Sc$_{2}$O$_{2}$S (scandium oxysulfide) (No. 164) by ML-r2SCAN => optical dielectric constant calculated with r2SCAN 5.72
interface of Ga$_{0.125}$Al$_{0.875}$Sb with Al$_{0.25}$In$_{0.75}$As, pseudomorphic on In$_{0.25}$Al$_{0.75}$As(001) by ML-HSE06 + SOC (remark: this method failed a lab check) => band offset CBM(In$_{0.75}$Al$_{0.25}$As) − CBM(Al$_{0.875}$Ga$_{0.125}$Sb) -0.50 eV
rhombohedral Ba$_{2}$NF(10$\bar{1}$4) contacted by tetragonal Hf$_{2}$Ge(112) by ML-r²SCAN+rVV10 with HSE06 band edges (remark: this method failed a lab check) => n-type SBH 0.03 eV
C$_{2}$H$_{5}$NaO$_{6}$P$_{2}$Zn (No. 14) by ML-r²SCAN+rVV10 => m$_{h}$* 9.2 m_e
Ge7Si9 (Pm), N on Ge's site by ML-DD-RSH-CAM (remark: further charges may be stable) => (0/-) level relative to the valence band maximum 0.55 eV
Mg8 Zr1 (No. 139), neutral Zr vacancy, Zr-rich regime by ML-r2SCAN => E$_{form}$ 1.37 eV
BeSiAsP (Cc), Be vacancy, in the growth that favours it most by ML-r²SCAN with HSE06 band edges (remark: further charges may be stable) => formation energy for E$_{F}$ in the middle of the band gap 2.20 eV
Na2HfSi2O7 (P-1), Nb on Hf's site, in the growth that favours it most by ML-r²SCAN with HSE06 band edges (remark: further charges may be stable) => formation energy for E$_{F}$ in the middle of the band gap 0.48 eV
Fe2 Ho9 O26 V5 (No. 15), (3 1 0) facet by ML-r²SCAN+U (remark: 4f levels left out) => ionization energy 4.47 eV
pyroxene-type BiGaO$_{3}$(001) contacted by fcc Ag(110), lattice match 2 by ML-r²SCAN+rVV10 with HSE06 band edges (remark: this method failed a lab check) => n-type SBH 0.39 eV
As4 Ca2 Cu6 Li4 S13 (No. 121), Ga incorporated on the Cu sublattice by an ML model of the study of a defect (r²SCAN, against HSE06's band edges) (remark: further charges may be stable) => E$_{f}$(defect) at E$_{F}$ = (E$_{V}$ + E$_{C}$)/2 for the most favorable chemical potentials 1.97 eV
a-Mo$_{0.15}$Fe$_{0.1}$B$_{0.37}$H$_{0.38}$ (ρ = 1.809 g/cm³) by ML-r2SCAN (remark: a learned potential made the glass) => static dielectric constant ε$_{0}$ 11.9
Ac1 Au1 H1 Sb1 (No. 156), (02$\bar{2}$1) facet, from the bulk band edges by ML-HSE06 => ionization energy 3.81 eV
sulvanite-type Cu$_{3}$VSe$_{4}$(100) contacted by cubic Ca(100), lattice match 2 by ML-r²SCAN+rVV10 with HSE06 band edges (remark: this method failed a lab check) => n-type SBH 0.40 eV
interface between TiRu and GaN(0001) by ML-r²SCAN with HSE06 band edges (remark: this method failed a lab check) => n-type SBH 0.49 eV
monoclinic As$_{2}$Te$_{3}$(100)/SiO$_{2}$(001) (I$\bar{4}$2d) by ML-r²SCAN+rVV10 with HSE06 band edges => band offset VBM(As$_{2}$Te$_{3}$) − VBM(SiO$_{2}$) 4.16 eV
AlAs0.9375P0.0625/Al0.625Ga0.375As on GaAs(110) by ML-HSE06 + SOC (remark: this method failed a lab check) => band offset CBM(Al$_{0.625}$Ga$_{0.375}$As) − CBM(AlAs$_{0.9375}$P$_{0.0625}$) 0.22 eV
Ba5 Be5 Ir8 Pd12 (No. 62), (1 0 1) facet by ML-r2SCAN => γ$_{surf}$ 1.14 J m⁻²
Al2 Ba1 Zn3 (No. 62) by ML-r2SCAN => estimated E$_{gap}$ 0.00 eV
Cs1 Sc3 Te4 (No. 164) by ML-optB86b-vdW => estimated E$_{gap}$ 0.00 eV
interface between CaGe and Ga$_{2}$AsSb(001) by ML-r2SCAN => interfacial energy -0.23 J m⁻²
amorphous B65Li31Al4 oxide by ML-r2SCAN (remark: a learned potential made the glass) => static dielectric constant ε$_{0}$ 5.27
Ge1 O8 Ti3 (No. 21), La incorporated on the Ti sublattice by ML-HSE06 (remark: further charges may be stable) => (0/-) level relative to the valence band maximum 1.01 eV
interface of KSbO$_{3}$ with NaNbO$_{3}$, pseudomorphic on AgNbO$_{3}$(001) by an ML model of a dielectric-dependent hybrid + SOC (remark: this method failed a lab check) => band offset VBM(KSbO$_{3}$) − VBM(NaNbO$_{3}$) -0.32 eV